All results below come from a machine-learned surrogate that estimates what the named method would give; none is a calculation or measurement. Some random noise has been added.

Estimated E_bind for neutral defects (energy released on pairing) for a vacancy of N next to Nb on B's site in BN (F-43m) (ML-HSE06): 5.0 eV.
Estimated interfacial work of separation (both surfaces relaxed, impurity retained by the one that binds it more strongly) for the titanium aluminide (101)/calcium oxide (001) stack with 0.20 ML of F between the layers (remark: not checked against measurements) (ML-r2SCAN): about 0.53 J m-2.
The ML-r2SCAN+rVV10 prediction for the relaxed adhesion energy (work per area to split the interface, minimized over which surface keeps the impurity) of the osmium(0001)/PdCoO₂(01-12) stack with 0.75 ML of N between the layers (remark: this method has passed no lab check, and failed one on pairs that react) is about 0.40 J m-2.
We consider the antimony(0001)-on-Mo-terminated trimolybdenum silicide (001) interface carrying 1.67 ML of N (remark: not checked against measurements), for which the ML-r2SCAN interfacial work of separation is 0.1 J m-2.
